- ordered Zr0.75Ti0.25Al2 [R3m]: ML-r2SCAN highest plasma frequency 1.81 eV
- EuZnSi3 [I4mm]: ML-r2SCAN highest plasma frequency 5.66 eV
- Sc6Au3As2Te [C2/m]: ML-r2SCAN highest plasma frequency 2.94 eV
- Pd6AlSn2 [C2/m]: ML-r2SCAN highest plasma frequency 6.60 eV
- HfCd2Ge2 [Cmcm]: ML-r2SCAN highest plasma frequency 4.66 eV
- LaTa2GaTc3C3 [Cmmm]: ML-r2SCAN highest plasma frequency 3.61 eV
- Pd4Zn2NiSn [P4/mmm]: ML-r2SCAN highest plasma frequency 4.75 eV
- Y2AmFe12Ge12 [P4/nmm]: ML-r2SCAN highest plasma frequency 2.15 eV